Surrogate-model predictions for materials that may not exist (not calculations)

[ML-r²SCAN+U] KMo(SO4)2 (#147): shear modulus = 20.7 GPa
[ML-DFT (r2SCAN)] Pb3Co/HfO2 interface (remark: a learned potential made the glass): unrelaxed work of separation = 0.24 J/m2
[ML-r²SCAN+rVV10] glassy Te0.5Mg0.38Li0.12 (remark: a learned potential made the glass): per-atom formation energy = -0.90 eV atom⁻¹
[ML-DFT (r2SCAN)] NaCuPa2O4 (#164): shear modulus = 40.5 GPa
[ML-DFT (r2SCAN)] Pu9U2Ti6W4O48 (#148) (remark: without LO-TO splitting): highest-frequency Γ mode without LO–TO splitting = 860 1/cm
[ML-r²SCAN+rVV10] TaSeCl3 (#13), (11-1) facet: ionization potential = 6.40 eV
[ML-DFT (r2SCAN)] amorphous SiO2–HfO2 dielectric stack whose Al–Y–O interlayer contains 3.6×10¹⁴ cations per square centimetre (50% Al and 50% Y) (remark: a learned potential made the glass; this method failed a lab check; the HfO2 is largely crystalline): Vth change = -0.171 V
[ML-r²SCAN+rVV10] fcc Pt(111)/orthorhombic Ca2Ge(001) stack (remark: this method failed a lab check): ideal work of separation = 3.07 J/m2
[ML-DFT (r2SCAN)] SiGe(110)–Hf2Pd interface: interface energy E_int = 0.29 J/m2
[ML-r²SCAN with HSE06 band edges] Lu2WO6 (#19), I substitutional on O (remark: further charges may be stable): transition level ε(0/+1) measured from the VBM = 3.90 eV
[ML-r²SCAN+U+rVV10] FePI8 (#57): hole mass = 2.72 m₀
[ML-r²SCAN+rVV10] amorphous Ta56Ca31Zr13 oxynitride with 44% N (remark: a learned potential made the glass): per-atom formation energy = -2.41 eV atom⁻¹
[ML-optB86b-vdW] As2S (Pmmn): estimated band gap = 0.00 eV
[ML-HSE06+D3] Mg3Te2Se (#36), neutral Se vacancy defect, Se-rich: defect formation energy = 4.42 eV
[ML-DFT (r2SCAN)] KSrBi (#129), (001) facet: ionization potential = 2.81 eV
[ML-hybrid DFT (HSE06)] Tl2AlF5 (#63), (130) facet, from the bulk band edges: ionization potential = 7.20 eV